# Output of a DFT surrogate for known or invented materials (not first-principles results)

Compound, Symmetry, Method, Remark, Result
Sc2Sb/GaP(110) interface, -, ML-DFT (r2SCAN), -, interfacial energy -0.56 J/m²
tetragonal ZrNbMn, I4mm, ML-DFT (r2SCAN), -, B0 110 GPa
hexagonal ZnMn3Te4, P622, ML-r2SCAN+rVV10, -, formation energy -0.48 eV per atom
β-Ag2MoO4(110) contacted by hexagonal C(0001), -, ML-r2SCAN+rVV10 with HSE06 band edges, this method failed a lab check, Schottky barrier height for electrons 1.83 eV
tetragonal Sm2MnN2, I-42m, ML-DFT (r2SCAN), -, shear modulus G 76 GPa
SnSe monolayer/Pt3Sn(111) interface, -, ML-r2SCAN+rVV10 with HSE06 band edges, this method failed a lab check, Schottky barrier height for electrons 0.91 eV
ZrCu5/InGaAs2(001) interface, -, ML-r2SCAN with HSE06 band edges, this method failed a lab check, Schottky barrier height for electrons -0.19 eV
Zn16IrSi15O48, P1, ML-DFT (r2SCAN), -, formation energy -2.34 eV per atom